{"formula": "NaLi6RuO6", "sg": "Fm-3m", "xc": "ML-HSE06", "estimated band gap [eV]": 2.99}
{"formula": "Sr3FeO5", "sg": "Fmmm, orthorhombic", "xc": "ML-HSE06", "estimated band gap [eV]": 0.99}
{"formula": "Rb3LaNp2O9", "sg": "C2, monoclinic", "xc": "ML-HSE06", "estimated band gap [eV]": 3.31}
{"formula": "GeAs3S3", "sg": "C2/c, monoclinic", "xc": "ML-QSGW", "estimated band gap [eV]": 2.33}
{"formula": "Ti3Zn7SiAgMo", "sg": "I4mm, tetragonal", "xc": "ML-HSE06", "estimated band gap [eV]": 0.00}
{"formula": "Ag2MnPtS4", "sg": "P2/m, monoclinic", "xc": "ML-HSE06", "estimated band gap [eV]": 0.00}
{"formula": "LiW2O4IBr4", "sg": "P-1, triclinic", "xc": "ML-DD-r2SCANH with spin-orbit coupling", "estimated band gap [eV]": 1.57}
{"formula": "InTa5S8", "sg": "C2/m", "xc": "ML-HSE06", "estimated band gap [eV]": 0.00}
{"formula": "Co3VS8", "sg": "R-3m", "xc": "ML-HSE06", "estimated band gap [eV]": 0.00}
{"formula": "K2RbSr3Cd3Br15", "sg": "P42/nmc, tetragonal", "xc": "ML-HSE06", "estimated band gap [eV]": 3.88}
{"formula": "Hf3WN4", "sg": "Pm-3m, cubic", "xc": "ML-HSE06", "estimated band gap [eV]": 0.00}
{"formula": "Cs6KScH6", "sg": "C2/c", "xc": "ML-HSE06", "estimated band gap [eV]": 0.12}
{"formula": "Li6CdGe3Te2Se4S4", "sg": "Pc", "xc": "ML-HSE06", "estimated band gap [eV]": 2.78}
{"formula": "Sr2ScTaSi2O10", "sg": "P-1", "xc": "ML-HSE06", "estimated band gap [eV]": 5.78}
{"formula": "Hf2MgV6F28", "sg": "P21/c, monoclinic", "xc": "ML-HSE06", "estimated band gap [eV]": 3.06}
{"formula": "Ga2HgGe4Bi4O18", "sg": "P-1, triclinic", "xc": "ML-G0W0 with spin-orbit coupling", "estimated band gap [eV]": 4.24}
{"formula": "Rb2SnO2", "sg": "P212121, orthorhombic", "xc": "ML-HSE06", "estimated band gap [eV]": 3.05}
{"formula": "O12H18Au2CuN6", "sg": "P21, monoclinic", "xc": "ML-HSE06", "estimated band gap [eV]": 3.73}
{"formula": "Mg2Si5O12", "sg": "Ima2, orthorhombic", "xc": "ML-HSE06", "estimated band gap [eV]": 6.73}
{"formula": "HgGaBO4", "sg": "I-4, tetragonal", "xc": "ML-HSE06+D3", "estimated band gap [eV]": 3.07}
{"formula": "LaPa(PO4)2(SO4)", "sg": "Cc, monoclinic", "xc": "ML-HSE06", "estimated band gap [eV]": 4.34}
{"formula": "La4Cr5MoO24", "sg": "P1", "xc": "ML-HSE06", "estimated band gap [eV]": 3.79}
{"formula": "Gd4Zr3O12", "sg": "P-1, triclinic", "xc": "ML-HSE06", "estimated band gap [eV]": 5.72}
{"formula": "NaMgH3", "sg": "P63/mmc, hexagonal", "xc": "ML-HSE06", "estimated band gap [eV]": 3.79}
{"formula": "GdNiGa3Ge", "sg": "I4mm, tetragonal", "xc": "ML-HSE06", "estimated band gap [eV]": 0.00}
{"formula": "NaMg2Ga6VMn6O19(BO3)3(OH)3", "sg": "Cm, monoclinic", "xc": "ML-HSE06", "estimated band gap [eV]": 2.89}
{"formula": "GeTeSe4", "sg": "Cm", "xc": "ML-HSE06", "estimated band gap [eV]": 0.96}
{"formula": "Ca(SCN)Cl", "sg": "P21/m, monoclinic", "xc": "ML-HSEsol", "estimated band gap [eV]": 5.15}
{"formula": "Ra24TaNb15O64", "sg": "R3m, rhombohedral", "xc": "ML-HSE06", "estimated band gap [eV]": 5.07}
{"formula": "Be2GaGe2N5", "sg": "Cc, monoclinic", "xc": "ML-HSE06", "estimated band gap [eV]": 4.39}
{"formula": "Be5Sn2N6", "sg": "P21212, orthorhombic", "xc": "ML-HSE06", "estimated band gap [eV]": 3.00}
{"formula": "CsAgBe2F6", "sg": "C2/c, monoclinic", "xc": "ML-HSE06", "estimated band gap [eV]": 5.34}